Crystal & Space group & System & Method & Remark & Result \\
\hline
melt-quenched amorphous Ge21Si41Se38 & - & - & ML-r2SCAN with HSE06's shift & a learned potential made the glass; this method failed a lab check & predicted Tauc gap 1.26 eV \\
HgTe/CdSSe (Se content 81.25%) on CdTe(001) & - & - & ML-HSE06 + SOC & this method failed a lab check & hole barrier from the first layer into the second 0.83 eV \\
NbBr4 (2L) & - & - & ML-r2SCAN+rVV10 & this method failed a lab check & work of separation 0.214 J/m² \\
Li6Cu2HgGe3 & Imm2 & (013) surface & ML-r2SCAN+rVV10 & - & surface energy 0.88 J/m² \\
BaTiO3/CaZrO3 on NdScO3(001) & - & - & an ML model of a dielectric-dependent hybrid + SOC & this method failed a lab check & hole barrier from the first layer into the second 0.83 eV \\
CuInTe2 & I-42d & interstitial H, in the growth that favours it most & ML-r2SCAN+rVV10 with HSE06 band edges & further charges may be stable & formation energy with Fermi level in mid gap 1.94 eV \\
melt-quenched amorphous As34Se33S33 & - & - & an ML model of a learned potential & - & density 3.62 g/cm³ \\
K3AlIn2Se6 & P1, no. 1 & - & ML-r2SCAN+rVV10 & - & predicted band gap 2.38 eV \\
interface between ZrIr2 and InAs(001) & - & - & ML-r2SCAN with HSE06 band edges & this method failed a lab check & electron barrier -0.41 eV \\
Bi(0001)/YF3(010) stack & - & - & ML-r2SCAN+rVV10 with HSE06 band edges & - & electron barrier 3.72 eV \\
R-3m RbYS2(0001) on Pnma SrCaSn(100) & - & - & ML-r2SCAN+rVV10 & this method failed a lab check & work of separation 0.74 J/m² \\
ZnV3Al4 & P4/mmm & (104) surface & ML-r²SCAN & - & adsorption energy of C by r2SCAN 1.61 eV \\
Ca2Hg3CdO6 & P63/mcm & (10-12) surface, from the bulk band edges & ML-HSE & - & ionization potential 6.30 eV \\
MnGe2Se6 & C2/m, no. 12 & (110) slab & ML-r2SCAN+rVV10 & - & work function 5.61 eV \\
MoS2(0001) [R3m] deposited on CuScO2(11-20) [P63/mmc] & - & - & ML-r2SCAN+rVV10 & this method failed a lab check & work of separation 0.50 J/m² \\
La0.5Bi0.5InO3/LaGaO3 on CaTiO3(001) & - & - & an ML model of a dielectric-dependent hybrid + SOC & this method failed a lab check & electron barrier from the first layer into the second 0.83 eV \\
a-Hf39Co29P32 & - & - & ML-r²SCAN & a learned potential made the glass & density 10.66 g/cm³ \\
KCa2 & P-1, no. 2 & - & ML-r²SCAN & - & resistivity at 300 K 19.0 μΩ cm \\
Rh(100)/single-layer MoSe2 & - & - & ML-r2SCAN+rVV10 with HSE06 band edges & this method failed a lab check & electron barrier 0.90 eV \\
amorphous Cr80Zr20 oxynitride with 33% N & - & - & ML-r2SCAN+rVV10 & a learned potential made the glass & Young's modulus 127 GPa \\
C15H10ClPO2 & Cc & - & ML-r2SCAN+rVV10 & - & hole mass 10.6 m_e \\
MnPdAl2 & P4/mmm & Pd and Mn on each other's sites, charge: 0 & ML-r²SCAN & - & energy to exchange two nearby atoms 0.40 eV \\
Ba5Zr4Se6O25 & I-4, no. 82 & - & ML-r²SCAN & - & bulk modulus 56 GPa \\
Ga(010)/LiGaO2(010) stack & - & - & ML-r2SCAN+rVV10 & this method failed a lab check & work of separation 1.27 J/m² \\
In0.1875Ga0.8125Sb/In0.25Al0.1875Ga0.5625As0.25Sb0.75 on AlSb(001) & - & - & ML-HSE06 + SOC & this method failed a lab check & hole barrier from the first layer into the second 0.17 eV \\
Ni2Hf2WSi4 & C2/c, no. 15 & - & ML-r²SCAN & - & predicted band gap 0.00 eV \\
HoTi2Zn4 & I4/mmm, no. 139 & Zn_{i} migration, path: the easiest & ML-r2SCAN on a learned potential's paths & - & migration barrier 0.17 eV \\
Al0.25Ga0.75As0.9375Sb0.0625/In0.125Al0.875As0.125Sb0.875 on GaAs(110) & - & - & ML-HSE06 + SOC & this method failed a lab check & hole barrier from the first layer into the second -0.78 eV \\
Mn4Al3CrPt2 & P-4m2, no. 115 & - & ML-GGA-PBEsol & - & resistivity at 300 K 53 μΩ cm \\
melt-quenched amorphous Si0.84Sc0.09Ta0.07O1.497N0.329 & - & - & ML-r²SCAN & a learned potential made the glass & predicted gap with tail states 3.18 eV \\
Mn16H16Cl2Sb4 & P-1, no. 2 & - & ML-r2SCAN+rVV10 & - & hole mass 2.78 m_e \\
BeSiO3 & Cc, no. 9 & - & ML-r²SCAN & - & mean electron mass 0.53 electron masses \\